Approximate values: calculated results with some random noise added.

Within the approximate HSE06 approximation, the binding energy (Sc_Hf⁻¹ + Sr_Hf⁰ -> (Sc_Hf–Sr_Hf)⁻¹, > 0 is attractive) for the Sc_Hf-Sr_Hf associate in monoclinic hafnia (remark: the host may rearrange around Sc_Hf–Sr_Hf(-1); the host may rearrange around Sr_Hf(0)) takes the value 0.56 eV.
In the approximate HSE06 description of As on Si's site next to Ga on Si's site in zinc-blende SiGe (F-43m, an ordered alloy) (remark: As_Si–Ga_Si(0) can rearrange into a lower defect), the binding energy (Fermi energy at mid-gap, > 0 is attractive) is 0.14 eV.
In this work, the binding energy (Fermi energy at mid-gap, > 0 is attractive) for the Sc_Al-Nᵢ associate in wurtzite aluminum nitride (P6₃mc, hexagonal) at the approximate HSE06 level is 0.21 eV.
For the F_O-N_O associate in cubic yttria (Ia3̄, cubic), the binding energy (Fermi energy at the conduction band edge, > 0 is attractive) expected from approximate HSE06 is 0.25 eV.
Our approximate HSE06 estimate of the binding energy (F_S⁺¹ + P_S⁻¹ -> (F_S–P_S)⁰, > 0 is attractive) for the F_S-P_S associate in molybdenite (molybdenum disulphide) (P6₃/mmc, hexagonal) is 0.6 eV.
Estimated binding energy (La_Zr⁻¹ + Nb_Zr⁰ -> (La_Zr–Nb_Zr)⁻¹, > 0 is attractive) for La on Zr's site next to Nb on Zr's site in monoclinic ZrO2 (P21/c) (approximate PBE0): about 0.27 eV.
Based on approximate r2SCAN, the binding energy (F_O⁺¹ + V_Zr⁰ -> (F_O–V_Zr)⁺¹, > 0 is attractive) for the F_O-V_Zr associate in zircon-type ZrSiO₄ (remark: the host may rearrange around F_O–v_Zr(+1); the host may rearrange around v_Zr(0)) is estimated at 1.5 eV.
The binding energy (Ge_In⁺¹ + Zn_In⁰ -> (Ge_In–Zn_In)⁺¹, > 0 is attractive) obtained with approximate HSE06 for the Ge_In-Zn_In associate in bixbyite indium(III) oxide is about 0.61 eV.
Here the binding energy (Fermi energy at the conduction band edge, > 0 is attractive) for the Cu_Ga-Liᵢ associate in zinc-blende gallium(III) arsenide is given by approximate HSE06 as 0.89 eV.
This section concerns the C_O-Sr_Hf associate in HfZrO₄ (HZO) (Pc, monoclinic, ordered alloy), whose binding energy (C_O⁻¹ + Sr_Hf⁻² -> (C_O–Sr_Hf)⁻³, > 0 is attractive) in approximate r2SCAN is about -0.3 eV.
For a system consisting of the C_O-Hf_Al associate in alpha-aluminum oxide, the approximate PBE0 binding energy (C_O⁺² + Hf_Al⁺¹ -> (C_O–Hf_Al)⁺³, > 0 is attractive) is about -0.30 eV.
Turning to the N_S-N_S associate in 2H-tungsten disulphide, the approximate r2SCAN binding energy (N_S⁰ + N_S⁰ -> (N_S–N_S)⁰, > 0 is attractive) amounts to about -0.2 eV.
Method: approximate HSE06; property: binding energy (Fermi energy at the conduction band edge, > 0 is attractive); structure: the Ca_Ga-Hᵢ associate in monoclinic gallium(III) oxide; value: about 0.84 eV.
Applied to the V_O-Hᵢ associate in α-quartz germania (P3₁21, trigonal), approximate HSE06 gives the binding energy (Fermi energy at mid-gap, > 0 is attractive) as 0.44 eV.
What does approximate HSE06 give for the binding energy (P_Si⁺¹ + V_Hf⁻⁴ -> (P_Si–V_Hf)⁻³, > 0 is attractive) of the P_Si-V_Hf associate in hafnon (hafnium orthosilicate) (remark: P_Si–v_Hf can rearrange into a lower defect; v_Hf(-4) may not be converged)? about 1.86 eV.
We report the approximate HSE06 binding energy (Nb_Hf⁺¹ + Nᵢ⁺¹ -> (Nb_Hf–Nᵢ)⁺², > 0 is attractive) for the Nb_Hf-Nᵢ associate in m-hafnia (remark: Nb_Hf–N_i can rearrange into a lower defect; N_i can rearrange into a lower defect) as about -0.04 eV.
For a system consisting of the F_O-P_Si associate in sinoite (disilicon dinitride oxide), the approximate r2SCAN binding energy (F_O⁺¹ + P_Si⁺¹ -> (F_O–P_Si)⁺², > 0 is attractive) is about -1.5 eV.
